crystal  functional  remark  effective work function (EWF) [eV]
largely disordered AlTc on amorphous ZrO2  ML-DFT-r2SCAN  a learned potential made the glass; this method failed a lab check  3.92
Os3Nb/amorphous alumina  ML-DFT-r2SCAN  a learned potential made the glass; this method failed a lab check  4.34
crystalline Mo3TiN4/amorphous zirconia  ML-DFT-r2SCAN  a learned potential made the glass; this method failed a lab check  3.80
LaSn on amorphous HfSiO4  ML-DFT-r2SCAN  a learned potential made the glass; this method failed a lab check  3.69
crystalline SrScN2/amorphous hafnium oxide, interfacial oxygen 4.5 nm⁻²  ML-DFT-r2SCAN  a learned potential made the glass; this method failed a lab check  3.84
crystalline Mo3HfN4 on amorphous SiO2  ML-DFT-r2SCAN  a learned potential made the glass; this method failed a lab check  3.53
largely disordered Ni3Ir/amorphous zirconia, interfacial oxygen 4.5 nm⁻²  ML-DFT-r2SCAN  a learned potential made the glass; this method failed a lab check  5.17
crystalline HfTa on amorphous Al2O3 with 7 O/nm² between them  ML-DFT-r2SCAN  a learned potential made the glass; this method failed a lab check  3.51
PbZr/amorphous alumina  ML-DFT-r2SCAN  a learned potential made the glass; this method failed a lab check  4.05
crystalline AuNb/amorphous hafnium oxide  ML-DFT-r2SCAN  a learned potential made the glass; this method failed a lab check  4.05
HfMo/amorphous hafnium oxide  ML-DFT-r2SCAN  a learned potential made the glass; this method failed a lab check  3.58
Ag3Au/amorphous silica  ML-DFT-r2SCAN  a learned potential made the glass; this method failed a lab check  4.06
crystalline NbTaC2/amorphous zirconia, interfacial oxygen 7 nm⁻²  ML-DFT-r2SCAN  a learned potential made the glass; this method failed a lab check  3.94
crystalline Fe3Mg/amorphous alumina, interfacial oxygen 2 nm⁻²  ML-DFT-r2SCAN  a learned potential made the glass; this method failed a lab check  4.01
largely disordered LaRe/amorphous hafnium oxide  ML-DFT-r2SCAN  a learned potential made the glass; this method failed a lab check  3.34
Pb3Be/amorphous alumina  ML-DFT-r2SCAN  a learned potential made the glass; this method failed a lab check  3.93